# Values estimated by a neural network for materials that may not exist

With ML-DFT-r2SCAN, we obtain for the (103) surface of YRhInAl4 [P4/mmm] a work function φ of 4.10 eV.
With ML-r2SCAN+rVV10, we obtain for the MgSiS3 (111) surface [P21/m, no. 11] an ionisation energy of 6.33 eV.
Calculations on CuAu (101)/Sr-terminated SrHfO3 (010) with ML-r2SCAN+rVV10 (remark: this method failed a lab check) yield a W_sep of 0.89 J m⁻².
Calculations on N_{O} in SnPO3F [P21/c, no. 14] with ML-r2SCAN+rVV10 with HSE06 band edges (remark: further charges may be stable) yield a (+1/0) thermodynamic transition level above the valence band edge of 0.73 eV.
With ML-DFT-r2SCAN, we obtain for Ca5VN5 [Pbcm, no. 57] a conduction-band effective mass of 0.72 m_0.
Calculations on the junction between K0.5Na0.5TaO3 and PbTiO3, strained to SrHfO3 (001) with an ML model of a dielectric-dependent hybrid + spin-orbit coupling (remark: this method failed a lab check) yield a valence-band edge of K0.5Na0.5TaO3 above that of PbTiO3 of -0.96 eV.
With ML-DFT-r2SCAN, we obtain for ZrAgGa [Pm-3m, no. 221] a plasma energy ħω_p of 3.26 eV.
With ML-DFT-r2SCAN, we obtain for MnZrSn [P3, no. 143] a formation energy from the elements of -0.37 eV per atom.